Estimates, from a fitted model

For each compound: ML-estimated bandgap [electron-volts]; ML-estimated high-frequency dielectric constant; ML-estimated shear modulus μ [GPa]; ML-estimated melting temperature [K]
orthorhombic Ag2Cs2Se4Zr (C222, orthorhombic): 2.40 4.94 12 1248
KTiH16C12Cl3O15: 3.37 2.66 7.9 490
CaZrO0.2S2.8: 2.23 7.3 39 1614
trigonal Si0.61Ti0.39O2 (P3121, trigonal): 4.64 3.10 48 1465
trigonal AlI6LiSr (P-31c, trigonal): 4.30 3.72 7.1 693
Pt0.9Zr0.1P2O6F2: 2.74 2.91 20 785
magnesium methanide: 1.62 7.7 90 1838
BiKS6W2: 1.27 8.4 18 1151
B2BaGa2S7: 3.52 4.97 21 1184
N5Nd3S2Ta2: 1.38 9.7 80 2072
MgGe0.44Ru0.56F6: 2.80 2.11 30 929
CdSTe4Zn4: 2.04 6.9 23 1386
NaIn0.96Bi0.04O2: 3.72 3.59 57 1841
RbCu2.96Ag0.04S2: 1.45 6.6 19 1095
AgBr2I7Ni3Rb2: 1.60 4.27 6.9 768
Cu2Co0.01Ni0.99Sn3S8: 0.84 10.3 29 1046
triclinic AsAuSe4 (P-1, triclinic): 1.24 9.6 11 683
Cu0.45Ag0.5GaTe2: 1.22 9.3 21 1026
Zn0.92Mn0.08Te: 2.29 7.4 22 1346
Nb2GeTe4: 0.23 20.6 32 1357
CrNa3S3: 1.77 4.29 16 1139
GeS4TlY: 2.57 6.0 18 1191
TlSb0.99Al0.01Te2: 0.23 36.0 18 833
Ge0.55TePb0.45: 0.47 19.4 14 824
Al3O8Sn2Y: 3.75 3.72 41 1521
GdSe2Tl: 1.61 8.1 22 1531
hexagonal Al0.1Ga0.9N (P63mc, hexagonal): 3.57 4.98 110 2150
BiCo2GdO6: 1.42 6.7 69 1590
Au2ClErO4: 2.01 5.3 35 1390
Ga0.95Al0.05P: 2.27 9.0 54 1608
Sr1.6Ba0.4PbTiO6: 2.51 5.0 78 1853
N2SnSr: 1.83 6.3 79 1701